Machine-learning estimates, not calculations

| crystal | method | remark | work of separation [J m⁻²] |
|---|---|---|---|
| cubic KMgF$_{3}$(100) with a hexagonal VB$_{2}$(10$\bar{1}$1) overlayer | surrogate r2SCAN+rVV10 | this method failed a lab check: work of separation | 0.61 |